Values estimated by a neural network for known or invented materials.

Q: What does ML-HSE06 with spin-orbit coupling where it matters, over all directions give for Y₃BiO₆ (space group P-1)?
A: The me* is 1.42 m0.

Q: What does ML-r2SCAN meta-GGA give for LaYScAlO₆ (space group P4₂)?
A: The me* is 2.77 m0.

Task: estimate the ML-r²SCAN, over all directions result for Au15CuTa15NbO48 (space group C2/c).
Answer: me* 1.76 m0

Q: What does ML-r2SCAN meta-GGA give for Y₂Sc₄O₉ (space group P6₃cm)?
A: The me* is 1.29 m0.

Q: What does ML-r2SCAN meta-GGA give for potassium silicide (space group P1)?
A: The me* is 0.88 m0.

Q: What does ML-r2SCAN meta-GGA give for AgCu₂O₂ (space group Pnma)?
A: The me* is 2.61 m0.

Task: estimate the ML-r²SCAN+U result for CsFeTi2O6 (space group Immm).
Answer: me* 10.4 m0

Q: What does ML-r2SCAN meta-GGA give for RbGd(SO₄)₂ (space group P2/c)?
A: The me* is 46 m0.

Q: What does ML-r²SCAN+rVV10 give for Cs2SnAs2S6 (space group P-3)?
A: The me* is 0.45 m0.

Q: What does ML-r²SCAN+rVV10 give for LiBH16C5N4 (space group P-421m)?
A: The me* is 1.45 m0.

Q: What does ML-r2SCAN meta-GGA give for Zr2Si2As2P4Pb2O25 (space group C2/c)?
A: The me* is 3.9 m0.

Task: estimate the ML-r²SCAN+rVV10 result for Cs₄Li₄Sb₂Se (space group Immm).
Answer: me* 0.38 m0